Surrogate-model predictions

monoclinic HfO2 (P21/c), F on O's site next to I on O's site by ML-estimated HSE06 (remark: shallow levels aren't counted) => location of ε(+6/+4) above the valence band edge 0.25 eV
α-GaN, Cd atom occupying a Ga site paired with a N interstitial by ML-estimated HSE06 (remark: shallow levels aren't counted) => E(+1/0) − E_VBM 0.96 eV
monoclinic Ga2O3, Re atom occupying a Ga site beside a La atom occupying a Ga site by ML-estimated HSE06 (remark: shallow levels aren't counted) => +3/+2 thermodynamic level (from VBM) 1.46 eV
4H-silicon carbide (P6$_3$mc, no. 186), interstitial vanadium paired with interstitial fluorine by ML-estimated HSE06 (remark: shallow levels aren't counted) => donor level (1+/0) above E$_v$ 1.92 eV